# Neural-network predictions for materials that may not exist (not calculations)

We ran ML-DFT-r2SCAN on V$_3$Ir on a Ga$_2$AsP(001) substrate and found that its interfacial energy is 1.1 J/m^2.

We ran ML-DFT-r2SCAN on Nb$_3$Au$_2$ on a boron arsenide (110) substrate and found that its interfacial energy is 0.9 J/m^2.

When YRh$_5$ on an O-terminated diamond(001) substrate is calculated with ML-DFT-r2SCAN, the interfacial energy is -2.7 J/m^2.

We ran ML-DFT-r2SCAN on RhPb$_2$ on a zinc oxide (000$\bar{1}$) substrate and found that its interfacial energy is 1.0 J/m^2.

When La$_2$Sn$_5$ on a 4H-SiC(0001) substrate is calculated with ML-DFT-r2SCAN, the interfacial energy is 1.5 J/m^2.

When HfC on c-BN(110) is calculated with ML-DFT-r2SCAN, the interfacial energy is 3.7 J/m^2.

When rhodium germanide on a beryllium telluride (110) substrate is calculated with ML-DFT-r2SCAN, the interfacial energy is 1.2 J/m^2.

When PdSn on a zinc selenide (001) substrate is calculated with ML-DFT-r2SCAN, the interfacial energy is 1.0 J/m^2.

When Hf$_2$Ga$_3$ on a germanium(111) substrate is calculated with ML-DFT-r2SCAN, the interfacial energy is 0.8 J/m^2.

When rhodium dioxide on a β-Ga$_2$O$_3$(001) substrate is calculated with ML-DFT-r2SCAN, the interfacial energy is 1.8 J/m^2.

When ScNi on a gallium phosphide (001) substrate is calculated with ML-DFT-r2SCAN, the interfacial energy is -0.9 J/m^2.

We ran ML-DFT-r2SCAN on Mo3P on Ge(001) and found that its interfacial energy is 1.2 J/m^2.

We ran ML-DFT-r2SCAN on AuGa$_2$ on an In$_2$AsP(001) substrate and found that its interfacial energy is 0.5 J/m^2.

We ran ML-DFT-r2SCAN on scandium diboride on an O-terminated diamond(110) substrate and found that its interfacial energy is -3.7 J/m^2.

We ran ML-DFT-r2SCAN on Ta$_2$AlC on a c-BN(110) substrate and found that its interfacial energy is 3.0 J/m^2.

When NbAu$_2$ on an AlGaN$_2$(10$\bar{1}$0) substrate is calculated with ML-DFT-r2SCAN, the interfacial energy is 1.4 J/m^2.